Within ML-r²SCAN with spin–orbit coupling, SrV2SiTe8 (space group P-3) is found to have a conduction spin splitting of 0.0 meV. NaAl3H11S (space group I-42m) was studied in ML-r²SCAN with spin–orbit coupling, where its conduction spin splitting equals 0.0 meV. CaPtTe2O7 (space group Imma) was studied in ML-r²SCAN with spin–orbit coupling, where its conduction spin splitting equals 0.0 meV. Within ML-r²SCAN with spin–orbit coupling, Lu18Mg3Ge8Se44 (space group C2221) is found to have a conduction spin splitting of 0.1 meV. Within ML-r²SCAN with spin–orbit coupling, AgInS (space group Pnma) is found to have a conduction spin splitting of 0.0 meV. Na2PbBr4 (space group C2/m) was studied in ML-r²SCAN with spin–orbit coupling, where its conduction spin splitting equals 0.0 meV. Ce2TiTeO6 (space group R3) was studied in ML-r²SCAN with spin–orbit coupling, where its conduction spin splitting equals 17.4 meV. Within ML-r²SCAN with spin–orbit coupling, Na2LiGaP2 (space group Cmce) is found to have a conduction spin splitting of 0.0 meV. K4Sr6Lu6CS2O18 (space group P1) was studied in ML-r²SCAN with spin–orbit coupling, where its conduction spin splitting equals 0.0 meV. Within ML-r²SCAN with spin–orbit coupling, Mg3P8Te3 (space group P21/m) is found to have a conduction spin splitting of 0.0 meV. Within ML-r²SCAN with spin–orbit coupling, Cs2Se5 (space group P212121) is found to have a conduction spin splitting of 9.9 meV. Sr4OS3 (space group Pmm2) was studied in ML-r²SCAN with spin–orbit coupling, where its conduction spin splitting equals 0.0 meV.